Rough figures, taken from calculations and perturbed at random

{"formula": "baddeleyite-type HfO2", "case": "barium-fluorine pair (Ba_Hf–F_O)", "xc": "approximate hybrid DFT (HSE06)", "remark": "the host may rearrange around Ba_Hf–F_O(+1)", "(1+/1−) thermodynamic transition level below the conduction band edge [eV]": 4.66}
{"formula": "CuAu-I ordered In0.5Ga0.5As", "case": "silicon-vacancy pair (Si_Ga–V_As), ordered mixed crystal", "xc": "approximate hybrid DFT (HSE06)", "(2+/1+) thermodynamic transition level below the conduction band edge [eV]": 0.25}
{"formula": "4H-SiC", "sg": "No. 186", "case": "pair made of a vanadium-on-silicon substitution and an interstitial fluorine atom", "xc": "approximate hybrid DFT (HSE06)", "(1−/2−) thermodynamic transition level below the conduction band edge [eV]": 0.96}
{"formula": "diamond-cubic Ge", "sg": "No. 227", "case": "sulfur-silicon pair (S_Ge–Si_Ge)", "xc": "approximate hybrid DFT (HSE06)", "(1+/0) thermodynamic transition level below the conduction band edge [eV]": -0.01}
{"formula": "ordered Hf0.5Zr0.5O2", "sg": "No. 7", "case": "yttrium-on-hafnium substitution (Y_Hf), ordered mixed crystal", "xc": "approximate hybrid DFT (HSE06)", "remark": "the host may rearrange around Y_Hf(+1)", "(1+/0) thermodynamic transition level below the conduction band edge [eV]": 4.64}
{"formula": "corundum (Al2O3)", "case": "carbon-zinc pair (C_O–Zn_Al)", "xc": "approximate hybrid DFT (HSE06)", "(1+/1−) thermodynamic transition level below the conduction band edge [eV]": 3.6}
{"formula": "h-BN", "sg": "No. 194", "case": "boron-silicon pair (B_N–Si_B)", "xc": "approximate hybrid DFT (HSE06)", "remark": "B_N–Si_B(-3) may not be converged", "(1−/3−) thermodynamic transition level below the conduction band edge [eV]": -0.27}
{"formula": "diamond (C)", "case": "NV center (N_C–V_C)", "xc": "approximate hybrid DFT (HSE06)", "(0/1−) thermodynamic transition level below the conduction band edge [eV]": 2.82}
{"formula": "alpha-quartz GeO2", "case": "hafnium-vacancy pair (Hf_Ge–V_Ge)", "xc": "approximate hybrid DFT (HSE06)", "remark": "the host may rearrange around Hf_Ge–v_Ge(+2); the host may rearrange around Hf_Ge–v_Ge(+1); a lower state of Hf_Ge–v_Ge(+2) may be missing", "(2+/1+) thermodynamic transition level below the conduction band edge [eV]": 4.78}
{"formula": "diamond cubic Si", "sg": "Fd-3m", "case": "Bi on Si's site next to interstitial Si", "xc": "approximate hybrid DFT (HSE06)", "(3+/1+) thermodynamic transition level below the conduction band edge [eV]": 0.59}
{"formula": "InGaZnO4", "sg": "P2/m", "case": "Ga on Zn's site next to Zn on Ga's site, an ordered alloy", "xc": "approximate hybrid DFT (HSE06)", "(1+/0) thermodynamic transition level below the conduction band edge [eV]": 2.91}